compound  theory  remark  electron barrier from the first layer into the second [eV]
GaAs0.125Sb0.875/In0.125Ga0.875As0.25Sb0.75 on GaAs(001)  ML-HSE06 with spin–orbit coupling  this method failed a lab check  -0.09